Estimated by a model fitted to DFT

Formula	Symmetry	Case	Theory	Remark	Result
cubic Sc2O3	-	nearest-neighbor pair of a C_i interstitial and K at a Sc site	surrogate HSE06	shallow levels aren't counted	transition level above valence band (+2/0) 3.07 eV
α-Al2O3	-	Li on Al's site next to Na on Al's site	ML-estimated HSE06	shallow levels aren't counted	E(-3/-4) − E_VBM 3.04 eV
4H-SiC	P63mc	complex of a H_C substitution and Sc on the Si site	estimated HSE06	shallow levels aren't counted	E(0/-1) − E_VBM 1.34 eV
polar orthorhombic HfO2	-	Sn-on-Hf substitution paired with K occupying one Hf site at nearest-neighbour distance	ML-estimated HSE06	shallow levels aren't counted	energy of the -1/-3 transition above the valence band top 1.84 eV
wurtzite AlN	P63mc	C on N's site next to K on Al's site	ML-predicted HSE06	shallow levels aren't counted	transition level above valence band (+1/-1) 1.7 eV
rutile SnO2	-	Ga on the Sn sublattice paired with Ni at an interstitial site at nearest-neighbour distance	ML-predicted HSE06	shallow levels aren't counted	ε(+2/+1) referenced to the valence band edge 0.54 eV
wurtzite GaN	P63mc	Nb occupying one Ga site next to a single Cr interstitial	surrogate HSE06	shallow levels aren't counted	ε(+1/0) − E_V 2.7 eV
crystalline InGaZnO4, with Ga and Zn ordered in rows	-	vacant O site immediately neighbouring Zr at a site normally held by Zn	ML-HSE06	shallow levels aren't counted	transition level above valence band (+4/+2) 1.98 eV
wurtzite ZnO	-	Se substituting for O paired with the Zn vacancy	ML-HSE06	shallow levels aren't counted	transition level above valence band (-1/-2) 1.89 eV
beta-Ga2O3	-	extra, interstitial Ni atom beside Ge in place of one Ga atom	estimated HSE06	shallow levels aren't counted	transition level above valence band (+3/+2) 2.08 eV
cubic diamond (C)	-	Bi on C's site next to Ti on C's site	estimated HSE06	shallow levels aren't counted	ε(0/-1) − E_V 3.93 eV